Machine-learning estimates, not calculations

{"formula": "beta-Ga₂O₃", "sg": "C2/m", "case": "Sb replacing Ga complexed with Ge replacing Ga (Sb_Ga–Ge_Ga)", "xc": "ML-hybrid DFT (HSE06)", "remark": "shallow levels aren't counted", "(3+/+) level relative to the valence band maximum [eV]": 3.03}
{"formula": "h-BN", "sg": "P63/mmc", "case": "S on N's site next to interstitial Cr", "xc": "ML-estimated hybrid DFT (HSE06)", "remark": "shallow levels aren't counted", "(0/−) level relative to the valence band maximum [eV]": 5.21}
{"formula": "monoclinic ZrO₂", "case": "O self-interstitial complexed with Ga replacing Zr (Oᵢ–Ga_Zr)", "xc": "estimated hybrid DFT (HSE06)", "remark": "shallow levels aren't counted", "(2+/+) level relative to the valence band maximum [eV]": 0.54}
{"formula": "4H-SiC", "sg": "P63mc", "case": "Se on C's site next to interstitial C", "xc": "surrogate hybrid DFT (HSE06)", "remark": "shallow levels aren't counted", "(2+/+) level relative to the valence band maximum [eV]": 1.13}
{"formula": "monoclinic HfO₂", "sg": "P2₁/c", "case": "Sn replacing Hf complexed with N replacing O (Sn_Hf–N_O)", "xc": "surrogate hybrid DFT (HSE06)", "remark": "shallow levels aren't counted", "(3+/2+) level relative to the valence band maximum [eV]": 1.4}
{"formula": "bixbyite In2O3", "sg": "Ia-3", "case": "S on O's site next to Zr on In's site", "xc": "ML-predicted hybrid DFT (HSE06)", "remark": "shallow levels aren't counted", "(3+/+) level relative to the valence band maximum [eV]": 1.26}
{"formula": "alpha-Al2O3", "sg": "R-3c", "case": "Cd on Al's site next to interstitial H", "xc": "ML-estimated hybrid DFT (HSE06)", "remark": "shallow levels aren't counted", "(2+/+) level relative to the valence band maximum [eV]": 0.25}
{"formula": "wurtzite AlN", "sg": "P63mc", "case": "Mn on Al's site next to Y on Al's site", "xc": "ML-predicted hybrid DFT (HSE06)", "remark": "shallow levels aren't counted", "(+/0) level relative to the valence band maximum [eV]": 1.33}
{"formula": "ZnO (zinc oxide)", "case": "N replacing O complexed with C replacing O (N_O–C_O)", "xc": "ML-estimated hybrid DFT (HSE06)", "remark": "shallow levels aren't counted", "(+/−) level relative to the valence band maximum [eV]": 1.96}
{"formula": "2H-MoS₂", "case": "Na at an interstitial site complexed with Mg replacing Mo (Naᵢ–Mg_Mo)", "xc": "ML-hybrid DFT (HSE06)", "remark": "shallow levels aren't counted", "(−/2−) level relative to the valence band maximum [eV]": 0.67}
{"formula": "alpha-quartz SiO2", "sg": "P3221", "case": "Cd on Si's site next to N on O's site", "xc": "ML-hybrid DFT (HSE06)", "remark": "shallow levels aren't counted", "(+/0) level relative to the valence band maximum [eV]": 1.92}
{"formula": "GaN (gallium nitride)", "case": "Ga self-interstitial complexed with C replacing Ga (Gaᵢ–C_Ga)", "xc": "surrogate hybrid DFT (HSE06)", "remark": "shallow levels aren't counted", "(4+/2+) level relative to the valence band maximum [eV]": 0.95}
{"formula": "InGaZnO₄ (indium gallium zinc oxide)", "sg": "P2/m", "case": "Zn antisite on the Ga site complexed with Lu replacing Zn (Zn_Ga–Lu_Zn), alloy in an ordered configuration", "xc": "surrogate hybrid DFT (HSE06)", "remark": "shallow levels aren't counted", "(+/0) level relative to the valence band maximum [eV]": 0.29}
{"formula": "zinc-blende SiGe", "sg": "F-43m", "case": "Ga on Si's site next to Se on Si's site, an ordered alloy", "xc": "estimated hybrid DFT (HSE06)", "remark": "shallow levels aren't counted", "(0/−) level relative to the valence band maximum [eV]": 1.01}
{"formula": "beta-Si₃N₄", "case": "C at an interstitial site complexed with C replacing Si (Cᵢ–C_Si)", "xc": "ML-hybrid DFT (HSE06)", "remark": "shallow levels aren't counted", "(0/−) level relative to the valence band maximum [eV]": 3.59}
{"formula": "ordered Hf₀.₅Zr₀.₅O₂", "sg": "Pc", "case": "Hf self-interstitial complexed with Ta replacing Hf (Hfᵢ–Ta_Hf), alloy in an ordered configuration", "xc": "ML-hybrid DFT (HSE06)", "remark": "shallow levels aren't counted", "(3−/4−) level relative to the valence band maximum [eV]": 5.25}